Predictions of a model fitted to DFT

Calculations on orthorhombic Ni3CaSi2 in Imma, No. 74 with ML-r²SCAN yield an intensity reflection coefficient at 550 nm of 48.1 %.
With ML-r²SCAN, we obtain for orthorhombic GaIr2Y in Pmma, No. 51 an intensity reflection coefficient at 550 nm of 55.7 %.
Calculations on trigonal GaNb3SiN in P-3m1, No. 164 with ML-r²SCAN yield an intensity reflection coefficient at 550 nm of 56.9 %.
With ML-r²SCAN, we obtain for PtGaSe in Pca21 an intensity reflection coefficient at 550 nm of 44.4 %.
Calculations on rhombohedral Ga2Al11La2Ba4Si10 in R-3m, No. 166 with ML-r²SCAN yield an intensity reflection coefficient at 550 nm of 47.6 %.
Calculations on La10Zn5Ag5Ir2Ru3 in P4mm with ML-r²SCAN yield an intensity reflection coefficient at 550 nm of 55.8 %.
Calculations on rhombohedral Sb4Te2S in R-3m, No. 166 with ML-r2SCAN+rVV10 yield an intensity reflection coefficient at 550 nm of 63.2 %.
Calculations on monoclinic AgSb4 in P2_1/c, No. 14 with ML-r2SCAN+rVV10 yield an intensity reflection coefficient at 550 nm of 50.4 %.
With ML-r²SCAN, we obtain for cubic Y6CaTe8 in Fm-3m, No. 225 an intensity reflection coefficient at 550 nm of 16.5 %.
With ML-r²SCAN, we obtain for tetragonal CuIr3Sr2Si4 in P-4m2, No. 115 an intensity reflection coefficient at 550 nm of 57.4 %.
Calculations on Ag2AuGeTe4 in I-42m with ML-r2SCAN+rVV10 yield an intensity reflection coefficient at 550 nm of 25.5 %.
With ML-r²SCAN, we obtain for tetragonal Ba3Pd4Ge2Ti2 in P4/mmm, No. 123 an intensity reflection coefficient at 550 nm of 44.0 %.